compound, space group, theory, modulus of rigidity [GPa]
LaMgAgSn2, I-4m2, ML-DFT (r2SCAN), 22.0
BaAg2In4, Cmmm, ML-DFT (r2SCAN), 17.1
Mg2Nb2Zn16Ni3, Cccm, ML-r2SCAN+rVV10, 55
Sn4SbSi2, R-3m, ML-DFT (r2SCAN), 31.3
CaPt4Zn, F-43m, ML-DFT (r2SCAN), 57
ScRhGa, Pnma, ML-DFT (r2SCAN), 29.8
Pa8Sb3AsBr4, P3m1, ML-r2SCAN+rVV10, 26.6
Ca2ZnNiGa6, R3m, ML-DFT (r2SCAN), 37.0
Bi16O7SF32, P1, ML-r2SCAN+rVV10, 29.1
MgPtCl6, P-3m1, ML-r2SCAN+U+rVV10, 11.4
ThP2N4, C2, ML-DFT (r2SCAN), 73
CaCu5, P6/mmm, ML-DFT (r2SCAN), 43.7